Machine-learning estimates, not calculations

According to estimated r²SCAN+rVV10, the silicon(100)/CaGa4O7(110) interface has an interfacial work of separation of 2.47 J/m^2.

According to estimated r²SCAN+rVV10, cobalt(0001) on O-terminated PtCoO2(0001) (remark: this method has passed no lab check, and failed one on pairs that react) has an interfacial work of separation of 3.39 J/m^2.